# Surrogate-model predictions (not first-principles results)

When orthorhombic CuAsAlO3(OH) (space group Pmn21, No. 31) is calculated with ML-r²SCAN+D4, the rigidity modulus is 37.0 GPa.